Calculated results with some random noise added

formula; system; functional; migration barrier (within the (0 0 1) plane) [eV]
ordered zinc-blende InGaAs2; interstitial Zn diffusion, q=+2; approximate r2SCAN; 1.14
hexagonal BN; interstitial He diffusion, q=0; approximate r2SCAN; 0.13